README: all listed values are machine-learned estimates of what the stated method would give and should not be cited as calculations or measurements. Some random noise has been added.

Next is Au(111) on PdCoO2(01-12) (delafossite structure) with H at a dose of 7.0e14 cm^-2 where the two meet (remark: not checked against measurements), where surrogate r2SCAN puts the relaxed work of adhesion at about 0.55 J/m2.
According to surrogate r2SCAN+rVV10, the relaxed work of adhesion for Cu(111) on lithium metasilicate-type Li2SiO3(100) with S at 9.4 atoms per nm² between them (remark: this method failed a lab check: a work of adhesion's change between two substrates) equals 0.32 J/m².
Evaluating the separation energy per unit area (after relaxation, impurity kept on the side that minimizes the energy) for the Sn(100)/rock salt-type BaO(001) boundary decorated with F impurities at 9.9e14 cm⁻² (remark: not checked against measurements) with surrogate r2SCAN gives about 1.1 J/m².
The predicted work of separation after relaxation for TiN(001) deposited over 0.59 ML of Cl on Al-ended Ti2AlC(0001) (211 MAX structure) (remark: not checked against measurements), using surrogate r2SCAN, is 0.8 J/m2.
With exchange and correlation described by surrogate r2SCAN, the relaxed separation energy per unit area for the Cr(110)/sinoite-type Si2N2O(110) junction incorporating N at a dose of 4.6e14 cm^-2 (remark: not checked against measurements) is about 1.6 J/m2.
The surrogate r2SCAN result for the relaxed film-substrate work of separation of the Ag(111)/B-ended aluminium diboride-type TaB2(0001) interface after the addition of H at 5.2 atoms per nm² (remark: not checked against measurements) is 1.14 J/m².
The work of separation (relaxed, with the impurity staying on whichever surface gives the lower energy) for B-ended aluminium diboride-type TiB2(0001) covered first with N at a coverage of 0.83 ML and then with Mo(110) (remark: not checked against measurements), according to surrogate r2SCAN, is 2.11 J/m2.
The work of separation after relaxation for Ba(110) bonded to Zr-ended ZrB2(0001) (aluminium diboride structure) with 8.7e14 atoms/cm² of O in between (remark: not checked against measurements), according to surrogate r2SCAN, is 1.4 J/m².
